ErAuSb in P63/mmc, no. 194 by ML-DFT (r2SCAN) → plasma frequency ω_p 1.42 eV
Nb4CuC3Bi in I-4m2, no. 119 by ML-DFT (r2SCAN) → plasma frequency ω_p 3.68 eV
Mn3Ti3S8 in R-3m, no. 166 by ML-r2SCAN, from the Fermi surface → average plasma frequency ω_p 1.37 eV
Hf3ZrTiNi16Pt3 in F-43m, no. 216 by ML-DFT (r2SCAN) → plasma frequency ω_p 2.37 eV
Hf2MoFe5Ge2 in R3, no. 146 by ML-DFT (r2SCAN) → plasma frequency ω_p 1.18 eV
Ac2Ti3Al4Cu15 in Cm, no. 8 by ML-DFT (r2SCAN) → plasma energy ħω_p (r2SCAN) 2.38 eV
MnCoRuGa in P3m1, no. 156 by ML-DFT (r2SCAN) → plasma frequency ω_p 2.88 eV
La2Rh3Ga9 in C2/c, no. 15 by ML-DFT (r2SCAN) → plasma frequency ω_p 2.70 eV